Approximate values from a learned model (not calculations).

| formula | space group | functional | zero-point vibrational energy (ZPVE) [meV atom⁻¹] |
|---|---|---|---|
| As2 S11 W2 | Pnma | ML-DFT-r2SCAN | 45.5 |
| CrAlS2 | I212121 | ML-DFT-r2SCAN | 46.8 |
| Cd1 S2 Zn1 | Pmc21 | ML-DFT-r2SCAN | 35.7 |
| H2 O4 S1 | P212121 | ML-r2SCAN+rVV10 | 158 |
| Ag2 Hg1 Se4 Si1 | I-42m | ML-r2SCAN+rVV10 | 26.6 |
| Ag1 Cr4 Rh1 S8 | F-43m | ML-DFT-r2SCAN | 43.8 |
| As1 Cu1 S1 | Pnma | ML-DFT-r2SCAN | 35.5 |
| Cs1 Pr1 Sb4 Se5 Te3 | Cc | ML-r2SCAN+rVV10 | 18.8 |
| Be1 Mg2 S4 Zn1 | P-3m1 | ML-DFT-r2SCAN | 48.1 |
| Ca6 Mn1 N5 | P63/mcm | ML-DFT-r2SCAN | 55.2 |
| Ag2 F6 Ni1 | P21/c | ML-DFT-r2SCAN | 44.8 |
| Ba2 Cu1 Mn1 O12 Pb2 | P63mc | ML-DFT-r2SCAN | 60.4 |
| Cs1 Fe5 S12 Zn4 | P1 | ML-DFT-r2SCAN | 38.8 |
| Ag1 B3 Bi2 O8 | R3m | ML-DFT-r2SCAN | 90 |
| Cu3 Ge1 In1 S6 Sn2 Te2 | C2 | ML-DFT-r2SCAN | 31.1 |
| β-K2SO4-type Tl2SeO4 | - | ML-DFT-r2SCAN | 50.8 |
| Mn15 O37 P3 Si3 | C2/m | ML-r2SCAN+U | 82 |
| LuWO4Cl | C2/m | ML-DFT-r2SCAN | 61.6 |
| SrMnCr2S2O12 | Immm | ML-r2SCAN+U | 88 |
| Ge2 S15 Sn1 V6 | R-3 | ML-r2SCAN+rVV10 | 44.5 |
| H6 Li1 Rh1 Sr1 | F-43m | ML-DFT-r2SCAN | 149 |
| CaMnHf2O6 | C2/c | ML-r2SCAN+U | 60.9 |
| Cu1 La1 Sn1 Te1 | Ibam | ML-DFT-r2SCAN | 19.3 |
| P3 Sb2 Sc1 | P21/m | ML-DFT-r2SCAN | 36.6 |